Machine-learning estimates, not calculations

With ML-r²SCAN+rVV10, we obtain for Sc2C(01-11) [P-3m1] on TmAu(100) [Pm-3m] an ideal work of separation of 2.52 J/m2.
With ML-r²SCAN+rVV10, we obtain for the BaO-terminated BaTiO3(001) (cubic perovskite type)–La(001) interface (remark: this method failed a lab check: a work of adhesion's change between two substrates) an ideal work of separation of 1.04 J/m2.
Calculations on VH2(110) [Fm-3m] on NaF(100) [Fm-3m] with ML-r²SCAN+rVV10 (remark: this method failed a lab check: work of separation) yield an ideal work of separation of 0.53 J/m2.
Calculations on Au(100) [Fm-3m] on BaPbO3(121) [Imma] with ML-r²SCAN+rVV10 (remark: this method failed a lab check: work of separation) yield an ideal work of separation of 1.32 J/m2.
With ML-r²SCAN+rVV10, we obtain for RbSmSe2(10-14) [R-3m] on Cs2PtC2(10-10) [P-3m1] an ideal work of separation of 0.27 J/m2.
Calculations on SiO2(10-11) [P3_221] on GeTe(110) [Fm-3m] with ML-r²SCAN+rVV10 yield an ideal work of separation of 1.25 J/m2.
Calculations on Gd2BiO2(101) [I4/mmm] on Co2FeSi(111) [Fm-3m] with ML-r²SCAN+rVV10 yield an ideal work of separation of 2.24 J/m2.
Calculations on ZrAl3(001) [I4/mmm] on Cu2CdSnTe4(001) [I-42m] with ML-r²SCAN+rVV10 (remark: this method failed a lab check: work of separation) yield an ideal work of separation of 1.31 J/m2.